ML-HSE06 predicts that Na3YMgAs4 (P-3m1) has a G of 23.2 GPa.
ML-r2SCAN gives crystalline Ti3Pt on amorphous ZrO2 with 7 O/nm² between them (remark: a learned potential made the glass; this method failed a lab check) an effective work function of the metal on the dielectric of 3.72 eV.
ML-r2SCAN+rVV10 predicts that amorphous Al90Nb10 oxide (remark: a learned potential made the glass) has a Young modulus of 157 GPa.
ML-r2SCAN with HSE06 band edges predicts that the Lu5Si3/GaN(000-1) contact (remark: this method failed a lab check) has an electron Schottky barrier of 0.39 eV.